Surrogate-model predictions

Formula & Space group & Case & Method & Result \\
\hline
3C-SiC & - & Nb on interstitial sites carrying total charge 0 & ML-predicted r2SCAN & diffusion barrier 1.77 eV \\
BN & - & Ru atom at an interstitial site in charge state 0, hexagonal & surrogate r2SCAN & energy barrier for diffusion (excluding formation) 0.36 eV \\
zinc-blende CdTe & - & +2 state of Pd interstitial & estimated r2SCAN & migration energy 0.77 eV \\
GeO2 & P42/mnm & mobile interstitial Mn [+2], rutile & ML-estimated r2SCAN & migration barrier 0.44 eV \\
SnO & - & Mn on interstitial sites in the +1 charge state, tetragonal & ML-r2SCAN & rate-limiting migration barrier 0.58 eV \\
BeO & - & +1 state of vacancy-assisted Br on O sites (with V_O), wurtzite & ML-HSE06 & migration barrier 5.2 eV \\
garnet Y3Al5O12 & - & In on interstitial sites with charge +1 & ML-predicted r2SCAN & rate-limiting migration barrier 0.72 eV \\
YOF & - & Nb substituting Y and migrating via a Y vacancy, q = -1, rhombohedral & ML-estimated HSE06 & energy barrier for diffusion (excluding formation) 3.43 eV \\
HfSiO4 & - & vacancy-assisted P on O sites (with V_O) [-1], zircon-type & ML-predicted HSE06 & hopping barrier for long-range diffusion 4.2 eV \\
Sc2O3 & - & interstitial Zr atoms [+2], bixbyite & ML-r2SCAN & long-range migration barrier 2.24 eV \\
wurtzite ZnO & - & interstitially diffusing Mn [+3] & ML-estimated HSE06 & energy barrier for diffusion (excluding formation) 0.94 eV \\
GaP & - & La in interstitial configuration carrying total charge +3, zinc-blende & surrogate r2SCAN & migration barrier 1.43 eV \\
α-quartz SiO2 & - & interstitially diffusing Sc, q = +1 & ML-HSE06 & migration barrier 0.41 eV \\
SnO2 & P42/mnm & Si_i(0), rutile & estimated HSE06 & energy barrier for diffusion (excluding formation) 0.92 eV \\
ZnTe & F-43m & Au migration by the interstitial mechanism, zinc-blende, charge -1 & ML-HSE06 & activation energy for migration 0.73 eV \\
Al2O3 & C2/m & Ta interstitial with charge +5, θ-phase & surrogate r2SCAN & energy barrier for diffusion (excluding formation) 2.33 eV \\